Values estimated by a neural network for known or invented materials

| Compound | Space group | Functional | Absorption of a small sphere in water (700 to 1350 nm) [μm²/μm³] |
|---|---|---|---|
| Au2Ag2Ni | R-3m, rhombohedral | ML-DFT (r2SCAN) | 3.91 |
| Al3Zn2La | C2/m, monoclinic | ML-DFT (r2SCAN) | 3.42 |
| Bi4SnPd4 | P4/mmm, tetragonal | ML-r2SCAN+rVV10 | 3.79 |
| Ni6Ho3Si2 | Im-3m, cubic | ML-DFT (r2SCAN) | 3.24 |
| ZnMn3Ni2 | P4/mmm, tetragonal | ML-DFT (r2SCAN) | 6.46 |
| Ti10Se3Sb3 | P-62m | ML-DFT (r2SCAN) | 4.96 |
| Au4La4Sr | I4/m, tetragonal | ML-DFT (r2SCAN) | 5.27 |
| InSr3Ba4 | P4/mmm, tetragonal | ML-DFT (r2SCAN) | 8.7 |
| Hf4CaSe8 | R-3m, rhombohedral | ML-DFT (r2SCAN) | 9.6 |
| AlTiSc2 | P4/mmm, tetragonal | ML-DFT (r2SCAN) | 5.09 |
| InRuNi2Tm4 | R-3m, rhombohedral | ML-DFT (r2SCAN) | 7.61 |
| Ba2RhIn | Amm2 | ML-DFT (r2SCAN) | 6.87 |
| ZnPt9Sc2 | P4/mmm, tetragonal | ML-DFT (r2SCAN) | 5.04 |
| Y17SiB3Pt2 | Cmcm, orthorhombic | ML-DFT (r2SCAN) | 5.84 |
| NbRuGaSb | I-4m2 | ML-DFT (r2SCAN) | 4.14 |
| SrAu6Al | R-3m | ML-DFT (r2SCAN) | 3.94 |
| Mg4Ag3BPd2Rh | Cmcm | ML-DFT (r2SCAN) | 4.33 |
| YbCuAl | P-62m | ML-DFT (r2SCAN) | 5.17 |
| Ni2Y5C | Pbam, orthorhombic | ML-DFT (r2SCAN) | 6.46 |
| BiMgPd5 | P4/mmm, tetragonal | ML-DFT (r2SCAN) | 4.15 |
| Pt3Ni4Al2Ba2Se2S8 | P4/mmm, tetragonal | ML-r2SCAN+rVV10 | 5.45 |
| InZn3Cu4La2 | P-4m2, tetragonal | ML-DFT (r2SCAN) | 4.12 |
| Fe4LaSi2 | P4/nmm, tetragonal | ML-DFT (r2SCAN) | 5.35 |
| MgScY2O | P4/mmm, tetragonal | ML-DFT (r2SCAN) | 6.64 |
| Pt2AgLa5Sr3 | C2/m, monoclinic | ML-DFT (r2SCAN) | 6.26 |
| ZrAuBa5 | P4/mmm | ML-DFT (r2SCAN) | 7.52 |
| Cr5Ru6V | Immm, orthorhombic | ML-DFT (r2SCAN) | 2.83 |
| V2Cu9Ge6Pd12W | P-3m1, trigonal | ML-DFT (r2SCAN) | 4.34 |
| TlCr4PtC2 | Imm2 | ML-DFT (r2SCAN) | 3.95 |
| AlZnMg2 | Cm, monoclinic | ML-DFT (r2SCAN) | 1.50 |
| PdPt2Te6 | P-31m, trigonal | ML-r2SCAN+rVV10 | 3.67 |
| SnGa2Te2 | Cm, monoclinic | ML-r2SCAN+rVV10 | 1.83 |